{"formula": "CaZnS2", "sg": "P3m1", "case": "(11-20) surface", "xc": "ML-r2SCAN meta-GGA", "surface formation energy [J/m2]": 0.50}